Estimated by a model fitted to DFT

ML-r2SCAN+rVV10 predicts that a Mo₂N (001) (I4₁/amd)/V (100) (Im3̄m) stack has a work per unit area to separate the interface into two free surfaces of 6.12 J/m^2. ML-r2SCAN+rVV10 gives R3c BiAlO3(11-20) on R-3m Sr3P2O8(01-12) a work per unit area to separate the interface into two free surfaces of 1.72 J/m^2. ML-r2SCAN+rVV10 predicts that Ca(001) on ThO2(110) (fluorite structure) (remark: this method failed a lab check: a work of adhesion's change between two substrates) has a reversible work per unit area to separate the interface into two free surfaces of 0.83 J/m^2. ML-r2SCAN+rVV10 predicts that an AlAs (110) (F4̄3m)/Sr₃Sn₂O₇ (100) (Cmcm) stack has a work per unit area to separate the interface into two free surfaces of 0.71 J/m^2.